Neural-network predictions.

When triclinic Ba5NbMo4O9F21 (P1) is calculated with ML-HSE06 hybrid DFT, the estimated energy band gap is 5.0 eV.
We ran ML-r²SCAN+rVV10 on tetragonal BaEuBr2F2 (P4mm) and found that its estimated energy band gap is 1.1 eV.
When a Bi(0001) coating on N-terminated Ta2N(11−21) (ε-Fe2N structure) is calculated with ML-r²SCAN+rVV10 (remark: this method failed a lab check), the work of separation is 0.7 J m⁻².
We ran an ML model of a dielectric-dependent hybrid + SOC on the interface of β-In0.5Al1.5O3 with β-Ga2O3, strained to β-Al1.5Ga0.5O3 (010) (remark: this method failed a lab check) and found that its conduction-band edge of the second layer above that of the first layer is -0.8 eV.
When the (210) surface of FeO(PO3) (Pna21) is calculated with ML-r²SCAN+U+rVV10, the surface energy per unit area is 0.8 J m⁻².
We ran ML-GGA-PBEsol on trigonal Ti3Zn2B4 (P-3m1) and found that its enthalpy of formation is -0.7 eV atom⁻¹.
When monoclinic ZnH2Pb2Br2O3 (P21) is calculated with ML-G0W0 with spin-orbit coupling, the estimated energy band gap is 4.4 eV.
We ran ML-r2SCAN meta-GGA on the (001) surface of Sr5(BO3)3F (Pnma) and found that its surface energy per unit area is 0.8 J m⁻².